crystal, symmetry, method, result
PrH₁₇C₁₃N₃O₁₁, "P1, No. 1", ML-hybrid DFT (HSE06), ion-clamped dielectric constant 2.64
BaP2, I4/mcm, ML-DFT (r2SCAN), r2SCAN electronic dielectric constant 9.2
Sc3Al3Ga2Fe3AuN12, Pc, ML-DFT (r2SCAN), r2SCAN electronic dielectric constant 8.2
Ca₉Al₄CrN₁₂, "Pnnm, No. 58", ML-DFT (r2SCAN), r2SCAN electronic dielectric constant 5.52
C₁₁H₁₂N₂S, "P1̄, No. 2", ML-DFT (r2SCAN), ion-clamped dielectric constant 3.10
Cs₆Nd₆As₄Se₁₅S₃, "R3̄m, No. 166", ML-hybrid DFT (HSE06), ion-clamped dielectric constant 5.81
YAc(AsO₄)₂, "I4̄m2, No. 119", ML-hybrid DFT (HSE06), ion-clamped dielectric constant 3.14
Cs2MoCl6, Fm-3m, ML-r²SCAN+U+rVV10 and HSE06, ion-clamped dielectric constant 3.08